crystal  space group  method  elastic stiffness C13 [GPa]
ZrSiGe₂  P4/nmm  ML-r²SCAN  61
HfCr₄Zr₂  P4₂/mnm  ML-r²SCAN  53
TaPd₂Zn  P4/mmm  ML-r²SCAN  161
LaTm₃S₆  P2₁/m  ML-r²SCAN  58